Learned estimates of DFT results for known or invented materials (not calculations).

ML-r²SCAN+rVV10 predicts that a-Zr<sub>0.71</sub>La<sub>0.23</sub>Te<sub>0.06</sub>O<sub>1.885</sub> (remark: a learned potential made the glass) has an E-modulus of 113 GPa.
ML-r²SCAN+rVV10 gives a-Ge<sub>38</sub>Si<sub>40</sub>Te<sub>22</sub> (remark: a learned potential made the glass) an E-modulus of 63 GPa.
ML-r²SCAN+rVV10 gives a-As<sub>3</sub>S<sub>17</sub>Se<sub>80</sub> (remark: a learned potential made the glass) an E-modulus of 11.0 GPa.
ML-r2SCAN meta-GGA gives a-B<sub>25</sub>Co<sub>30</sub>Hf<sub>27</sub>Si<sub>18</sub> (remark: a learned potential made the glass; the modulus is about 15% above a fully relaxed glass's) an E-modulus of 189 GPa.
ML-r2SCAN meta-GGA gives B<sub>10</sub>Fe<sub>35</sub>Mg<sub>55</sub> metallic glass (remark: a learned potential made the glass; the modulus is about 15% above a fully relaxed glass's) an E-modulus of 64 GPa.
ML-r2SCAN meta-GGA predicts that Ni<sub>48</sub>P<sub>17</sub>Ta<sub>23</sub>Zr<sub>12</sub> metallic glass (remark: a learned potential made the glass; the modulus is about 15% above a fully relaxed glass's) has an E-modulus of 150 GPa.
ML-r2SCAN meta-GGA gives amorphous Fe84B12Cr2Si2 (remark: a learned potential made the glass; the modulus is about 15% above a fully relaxed glass's) an E-modulus of 158 GPa.
ML-r²SCAN+rVV10 predicts that a-Si<sub>0.67</sub>Ge<sub>0.15</sub>Na<sub>0.14</sub>Ba<sub>0.04</sub>O<sub>1.75</sub> (remark: a learned potential made the glass) has an E-modulus of 57 GPa.
ML-r²SCAN+rVV10 predicts that a-La<sub>0.43</sub>Nb<sub>0.38</sub>Al<sub>0.19</sub>O<sub>1.88</sub> (remark: a learned potential made the glass) has an E-modulus of 84 GPa.
ML-r²SCAN+rVV10 predicts that amorphous Zr88Mo7Co5 oxynitride with 45% N (remark: a learned potential made the glass) has an E-modulus of 148 GPa.
ML-r²SCAN+rVV10 gives a-Te<sub>0.61</sub>Hf<sub>0.39</sub>O<sub>2</sub> (remark: a learned potential made the glass) an E-modulus of 63 GPa.
ML-r2SCAN meta-GGA gives a-Cu<sub>30</sub>Ge<sub>51</sub>Ir<sub>12</sub>Pt<sub>7</sub> (remark: a learned potential made the glass; the modulus is about 15% above a fully relaxed glass's) an E-modulus of 79 GPa.
ML-r²SCAN+rVV10 predicts that amorphous Ca50Hf50 oxynitride with 32% N (remark: a learned potential made the glass) has an E-modulus of 103 GPa.
ML-r²SCAN+rVV10 predicts that a-Si<sub>0.86</sub>Al<sub>0.14</sub>O<sub>x</sub>N<sub>y</sub> (N/(N+O) = 0.69) (remark: a learned potential made the glass) has an E-modulus of 205 GPa.
ML-r²SCAN+rVV10 predicts that a-Ti<sub>0.58</sub>Si<sub>0.3</sub>Sn<sub>0.12</sub>O<sub>2</sub> (remark: a learned potential made the glass) has an E-modulus of 92 GPa.
ML-r²SCAN+rVV10 predicts that a-Ge<sub>30</sub>Sb<sub>32</sub>Si<sub>38</sub> (remark: a learned potential made the glass) has an E-modulus of 66 GPa.